At the ML-r2SCAN shifted to the HSE06 gap with spin–orbit coupling level, YTeBr [P3m1] shows an onset of direct absorption at 10 per μm of 3.06 eV.

According to ML-r2SCAN shifted to the HSE06 gap, Sr3Hg2Mo2W3O20 [C2/c] has an onset of direct absorption at 10 per μm of 4.78 eV.

According to ML-r2SCAN shifted to the HSE06 gap, RbYHgO3 [P21/m] has an onset of direct absorption at 10 per μm of 4.49 eV.

At the ML-r2SCAN shifted to the HSE06 gap level, Ca7Ta16ZnO48 [P-31m] shows an onset of direct absorption at 10 per μm of 5.84 eV.